ML-r²SCAN+rVV10 predicts that Al₂CdTe₂Se₂ (P1̄) has a predicted electronic band gap of 2.1 eV. ML-r²SCAN+rVV10 predicts that NaLaCo₆Ni₆P₇ (P6̄) has a predicted electronic band gap of 0.0 eV. ML-r²SCAN predicts that Au2B5P9 (P42/mbc) has a predicted electronic band gap of 0.3 eV. ML-r²SCAN predicts that intermetallic Zn₃PtRh (C2/m) has a predicted electronic band gap of 0.0 eV. ML-r²SCAN+rVV10 gives Dy9Zn9Ag4Au12 (Pnma) (remark: 4f levels left out) a predicted electronic band gap of 0.0 eV. ML-r²SCAN predicts that lithium rhodium oxide (LiRhO₂) (P4̄m2) has a predicted electronic band gap of 1.1 eV. ML-r²SCAN+rVV10 gives Th₅Sc₁₂As₁₃Se₄ (Immm) a predicted electronic band gap of 0.0 eV. ML-r²SCAN predicts that CaZr₆C₃N₄ (P6₃/mmc) has a predicted electronic band gap of 0.0 eV. ML-r²SCAN+rVV10 predicts that barium actinium sulfide (Ba₂Ac₂S₅) (Cmce) has a predicted electronic band gap of 2.4 eV. ML-r²SCAN predicts that ordered Ta₁.₅Nb₁.₅MnAl₃In₂ (P6̄2m) has a predicted electronic band gap of 0.0 eV. ML-r²SCAN gives Zr6Pd7Al16 (Fm-3m) a predicted electronic band gap of 0.0 eV. ML-r²SCAN+U predicts that manganese rhodium oxide (MnRh₃O₈) (P4/mmm) has a predicted electronic band gap of 0.0 eV.